This thesis concerns Mg<sub>2</sub>SiSe<sub>4</sub>, which has an ML-estimated fundamental gap of 3.19 electron volts.
This thesis concerns Ba<sub>2</sub>AsInSe<sub>5</sub>, which has an ML-estimated fundamental gap of 2.30 electron volts.
This thesis concerns BaEr0.97Dy0.03LiS3, which has an ML-estimated fundamental gap of 4.29 electron volts.
This thesis concerns Bi<sub>2</sub>S<sub>2.2</sub>O<sub>0.8</sub>, which has an ML-estimated fundamental gap of 0.92 electron volts.